Learned estimates of DFT results (not first-principles results)

crystal; symmetry; system; functional; remark; result
antiperovskite Co3InN; -; -; ML-r²SCAN; -; plasma energy ħω_p 2.95 eV
cubic Mo3AlC; Pm-3m; Va_{C}^{×} center, C-rich; ML-r²SCAN; -; E_f 0.16 eV
Se-Ga-Ge-Si glass (21 at.% Ga, 20 at.% Ge and 7 at.% Si, balance Se); -; -; ML-HSE06; a learned potential made the glass; predicted band gap excluding tail states 2.17 eV
orthorhombic Al2TeSe2; Cmc2_1; -; ML-PBEsol; -; bulk modulus K 30.2 GPa
triclinic AgCr2F7; P-1; Va_{Cr} center; ML-r2SCAN with HSE06 band edges; further charges may be stable; (0/−1) CTL above the VBM 1.50 eV
monoclinic CuCoTe4; C2/m; Co–Cu antisite pair, charge: 0; ML-r²SCAN; -; antisite pair formation energy (nearby sites) 0.40 eV
tetragonal Rb3SbMoSe6; I4/mmm; -; ML-r2SCAN+rVV10; -; electron band mass 1.66 m_e
tetragonal Sr3FeAlZr2SiO12; I-42d; -; ML-r2SCAN+U; -; hole mass 9.6 m_e
K3Tl3MgBr8; P-1; -; ML-r2SCAN+rVV10; -; hole mass 1.78 m_e
tetragonal Ba4Al9; I4/mmm; -; ML-r²SCAN; -; predicted band gap E_g 0.00 eV
cubic InZr3Se4; Pm-3m; -; ML-r²SCAN; -; formation energy -1.10 eV/atom
orthorhombic HfNb2Sb; Cmcm; -; ML-r²SCAN; -; plasma energy ħω_p 3.38 eV
tetragonal CsBrCl; I4/mmm; -; ML-r2SCAN+rVV10; -; electron band mass 1.91 m_e
monoclinic AgCd11Zn4Te15F(11-1) slab; Cm; -; ML-r²SCAN; -; surface energy per unit area 0.25 J m-2
amorphous As32Ge43Te25; -; -; ML-r²SCAN; a learned potential made the glass; dielectric constant κ (static) 25.1
monoclinic NaCr3S5; C2/m; Va_{Cr} center, growth conditions giving the lowest defect formation energy; ML-r2SCAN with HSE06 band edges; further charges may be stable; formation energy with the Fermi level at midgap 1.91 eV